Estimated by a model fitted to DFT

| crystal | symmetry | case | functional | remark | result |
|---|---|---|---|---|---|
| wurtzite AlN | P63mc | S_N-Y_Al complex | surrogate HSE06 | shallow levels aren't counted | transition level above valence band (0/-1) 5.6 eV |
| monoclinic HfO2 | P21/c | interstitial Na atom adjacent to As at a site normally held by O | ML-estimated HSE06 | shallow levels aren't counted | transition level above valence band (+2/0) 2.2 eV |
| c-Si | - | Ag on Si's site next to Ga on Si's site | ML-HSE06 | shallow levels aren't counted | thermodynamic charge transition level (+1/0) from the valence band 0.12 eV |
| wurtzite GaN | P63mc | Cr_i defect and a vacancy on the N sublattice on neighbouring sites | estimated HSE06 | shallow levels aren't counted | (+3/+2) level measured from the valence band maximum 0.85 eV |
| α-Al2O3 | R-3c | P_O substitutional defect and substitutional Li on the Al site on neighbouring sites | ML-estimated HSE06 | shallow levels aren't counted | thermodynamic charge transition level (-1/-2) from the valence band 3.89 eV |
| 4H-SiC | - | complex of an extra Mn atom between lattice sites and a single C interstitial at nearest-neighbour separation | ML-estimated HSE06 | shallow levels aren't counted | (0/-1) level measured from the valence band maximum 2.5 eV |
| β-Ga2O3 | - | vacancy of O next to interstitial N | ML-HSE06 | shallow levels aren't counted | transition level for +1/-1 relative to the VBM 3.59 eV |